Surrogate-model predictions

## zircon, ZrSiO4, vacant O site as a nearest neighbour of Mo at a site normally held by Zr
ML-estimated HSE06 results
energy lowering upon pairing, Mo_Zr(-1) + v_O(-2) → Mo_Zr–v_O(-3): 1.21 eV

## germanium, sulfur at a germanium site paired with interstitial oxygen
surrogate HSE06 results
complex binding energy for total charge 0: 0.62 eV

## zinc-blende InP, complex of Lu replacing an In atom and a vacancy on the P site
ML-estimated HSE06 results
binding energy (positive if they attract) (Fermi level at the valence band's top): -0.01 eV

## β-Si3N4, C_Si substitutional defect next to a single Be atom replacing Si
surrogate HSE06 results
complex binding energy, Be_Si(-1) + C_Si(0) → Be_Si–C_Si(-1): 0.92 eV